These calculated values have been blurred a little, so none is exact.

The value we adopt for the approximate r2SCAN+rVV10 W_sep of rhombohedral Bi2GeTe4(0001) deposited on cubic LaN(100) is 1.21 J m-2.
For S on As's site next to a vacancy of Ga in CuAu-I ordered InGaAs2 (P-4m2, an ordered alloy) (remark: S_As–v_Ga(0) may not be converged; v_Ga can rearrange into a lower defect), the pair binding energy for neutral defects (positive if bound) at the approximate HSE06 hybrid DFT level of theory is about 1.35 eV.
With exchange and correlation described by approximate HSE06 hybrid DFT, the energy to transfer the dopant from the Si0.25Ge0.75 interior to the interface for Tl substituting for Ge or Si at the interface of Ge grown on Si0.25Ge0.75(001) (1.59 × 10¹⁴ atoms per square centimeter) (remark: the alloy is an ordered stand-in) is about -0.07 eV.
Density functional theory with approximate r2SCAN (VASP, relaxed, spin orbit: False) puts the E_seg (bulk → site) for the Sb-doped a-Ti0.50(Si,Ge)0.50/Si0.5Ge0.5 contact stack (wide sample 6, dopant occupying Ge site 20 in the film, next to 7 Ti, 1 Ge and 1 Si) at -0.54 eV.
Approximate r2SCAN meta-GGA puts the energy of the highest saddle point for an impurity jump for C-vacancy-assisted migration of C-site N in diamond-cubic C (charge state 0, unpaired electrons: 1) at 4.80 eV.
Method: approximate HSE06 hybrid DFT; property: metastable transition level ε(+/0) measured from the VBM; structure: N on O's site next to Y on Ti's site in anatase TiO2 (I41/amd); value: about 2.69 eV.
The three-dimensional migration energy for Cr hopping between interstitial positions in diamond-cubic Ge (charge state +1, unpaired electrons: 5), according to approximate HSE06 hybrid DFT, is 0.28 eV.
Within the approximate r2SCAN+rVV10 approximation, the W_sep for the Ag(001)/aluminium diboride-type ScB2(10−11) interface takes the value 2.73 J m-2.
The predicted partitioning energy (bulk AlN minus bulk GaN) for Sb in place of N at the interface of AlN on GaN(0001) (2.85×10¹⁴ per cm²), using approximate r2SCAN meta-GGA, is 1.99 eV.
System: the Al0.25Ga0.75As/GaAs(001) interface; functional: approximate HSE06 hybrid DFT; conduction-band edge of Al0.25Ga0.75As above that of GaAs: 0.2 eV.
With approximate r2SCAN meta-GGA, the transition level ε(5-/6-) measured from the VBM for a complex of Ta at the Hf position and La at the Hf position (Ta_Hf–La_Hf) in ferroelectric orthorhombic HfO2 (remark: some electrons of La_Hf–Ta_Hf(-5) may be the host's own; La_Hf–Ta_Hf(-5) may not be converged; some electrons of La_Hf–Ta_Hf(-6) may be the host's own; La_Hf–Ta_Hf(-6) may not be converged) is about 4.72 eV.
With approximate r2SCAN (VASP, relaxed), the electron barrier height shift for the Sb-on-Si substitution with 5 Ti and 3 Si neighbours in the film of the a-Ti0.50Si0.50-on-Si contact (site 4, sample 14) is about -0.06 eV.
Applied to K hopping between interstitial positions in wurtzite BeO (charge state +1), approximate r2SCAN meta-GGA gives the migration energy for two-dimensional diffusion in the (0 0 1) plane as 1.57 eV.
The approximate PBE0 result for the pair binding energy for Si_Zn (q = +2) + Si_Zn (q = +2) -> (Si_Zn-Si_Zn) (q = +4) (positive if bound) of a complex of Si at the Zn position and Si at the Zn position (Si_Zn–Si_Zn) in B4 ZnO (remark: Si_Zn–Si_Zn(+4) may not be converged) is about -2.13 eV.
Property: E_seg (bulk → site); system: the Si0.5Ge0.5/amorphous Ti0.50(Si,Ge)0.50 interface (sample 13) with Sn in place of Si at site 1 of layer 3 (neighboring atoms: 1 Ge and 3 Si); approximate r2SCAN (Ansatz, on VASP's structure, spin orbit: False) value: 0.14 eV.
The approximate HSE06 hybrid DFT energy to transfer the dopant from the In0.5Ga0.5P interior to the interface for an interfacial B impurity occupying the Al, Ga or In site in the In0.5Al0.5P-on-In0.5Ga0.5P(001) heterostructure (1.55 × 10¹⁴ atoms per square centimeter) is about -0.05 eV.
The approximate r2SCAN meta-GGA result for the energy to transfer the dopant from the Si0.25Ge0.75 interior to the interface of C in place of Ge or Si at the interface of Ge on Si0.25Ge0.75(001) (1.59×10¹⁴ per cm²) (remark: the alloy is an ordered stand-in) is -0.06 eV.
